# A fitted model's guesses for materials that may not exist (not simulated directly)

With ML-r2SCAN, we obtain for Zn₂SiSn₄Ge₃N₁₂ (P1̄, triclinic) a static k value of 11.7.
Calculations on BaLaInZrO₆ (R3, rhombohedral) with ML-r2SCAN yield a static k value of 28.5.
With ML-HSE06, we obtain for ZrCuSnO5 (I4mm) a static k value of 16.5.
Calculations on cesium hexafluoroaurate (R3̄, rhombohedral) with ML-r2SCAN yield a static k value of 4.58.
Calculations on LuAl₃O₆ (Cmcm, orthorhombic) with ML-r²SCANh yield a static k value of 11.6.
Calculations on ordered ZnS₀.₂Se₀.₈ (I4̄m2, tetragonal) with ML-r2SCAN yield a static k value of 9.4.
With ML-r²SCAN and r²SCAN+rVV10, we obtain for K₃OCl (Pm3̄m, cubic) a static k value of 11.0.
Calculations on RuAlSi₂P₅ (P1, triclinic) with ML-r2SCAN yield a static k value of 16.1.
With ML-r²SCANh, we obtain for La₂GaN₃ (C2/c, monoclinic) a static k value of 36.2.
Calculations on Am₃MoO₆(BO₃) (P6₃, hexagonal) with ML-r2SCAN yield a static k value of 16.5.
Calculations on Ba₃PbSn₄O₁₂ (P4mm, tetragonal) with ML-r²SCAN and HSE06 yield a static k value of 30.1.
With ML-r²SCAN+U+rVV10 and HSE06, we obtain for Mn₃Fe₂W(PO₄)₆ (P1, triclinic) a static k value of 9.8.
With ML-PBEsol+U, we obtain for KAgMo2O4 (C2/m) a static k value of 10.3.
With ML-r²SCAN and r²SCAN+rVV10, we obtain for Sn₂SiSe₆ (C2/c, monoclinic) a static k value of 10.6.
With ML-r2SCAN, we obtain for Li₃AlSiO₅ (Pna2₁, orthorhombic) a static k value of 5.83.
With ML-r2SCAN, we obtain for Ni2ZnSiP2S2 (Pmn21) a static k value of 14.2.
With ML-r2SCAN, we obtain for SnCl₂·2H₂O (P2₁/c, monoclinic) a static k value of 13.0.
Calculations on BaSrHf2Te2O12 (C2) with ML-r2SCAN yield a static k value of 12.2.
With ML-r2SCAN, we obtain for Rb₁₄ScW₇O₁₄F₃₁ (P2₁/m, monoclinic) a static k value of 7.3.
Calculations on BeTl₂GePt₃₅S₄₀ (P1, triclinic) with ML-r²SCANh yield a static k value of 15.5.
Calculations on BaSrHf₂N₄ (P1̄, triclinic) with ML-r2SCAN yield a static k value of 23.6.
With ML-r²SCAN+U and HSE06, we obtain for sodium uranate(V) (R3c, rhombohedral) a static k value of 19.3.
With ML-r²SCANh, we obtain for YLa(BO₃)₂ (R3̄, rhombohedral) a static k value of 14.4.
Calculations on Mg₂ZnS₃ (Cc, monoclinic) with ML-r2SCAN yield a static k value of 7.0.